# Neural-network predictions for possibly hypothetical materials (not simulated directly)

a Sr3V gate electrode on SiO2 was studied in ML-r2SCAN (remark: a learned potential made the glass), where its W_sep (unrelaxed) equals 3.03 J/m2.

Within ML-r2SCAN, Ti3W on amorphous Al2O3 (remark: a learned potential made the glass) is found to have a W_sep (unrelaxed) of 3.76 J/m2.

a crystalline Sb3Hf gate electrode on Al2O3 was studied in ML-r2SCAN (remark: a learned potential made the glass), where its W_sep (unrelaxed) equals 0.90 J/m2.

an Ir3Ti gate electrode on HfSiO4 was studied in ML-r2SCAN (remark: a learned potential made the glass), where its W_sep (unrelaxed) equals 1.47 J/m2.

a La3Sb gate electrode on Al2O3 was studied in ML-r2SCAN (remark: a learned potential made the glass), where its W_sep (unrelaxed) equals 2.71 J/m2.

Within ML-r2SCAN, crystalline RuY on amorphous ZrO2 (remark: a learned potential made the glass) is found to have a W_sep (unrelaxed) of 4.39 J/m2.

a CaLu gate electrode on Al2O3 was studied in ML-r2SCAN (remark: a learned potential made the glass), where its W_sep (unrelaxed) equals 3.36 J/m2.

a largely disordered PbTi gate electrode on ZrO2 was studied in ML-r2SCAN (remark: a learned potential made the glass), where its W_sep (unrelaxed) equals 1.92 J/m2.

a TaRh gate electrode on Al2O3 was studied in ML-r2SCAN (remark: a learned potential made the glass), where its W_sep (unrelaxed) equals 2.38 J/m2.

Within ML-r2SCAN, a largely disordered IrMg gate electrode on SiO2 (remark: a learned potential made the glass) is found to have a W_sep (unrelaxed) of 2.66 J/m2.

an Au3Pt gate electrode on ZrO2 was studied in ML-r2SCAN (remark: a learned potential made the glass), where its W_sep (unrelaxed) equals 0.69 J/m2.

a LaW gate electrode on HfO2 was studied in ML-r2SCAN (remark: a learned potential made the glass), where its W_sep (unrelaxed) equals 2.83 J/m2.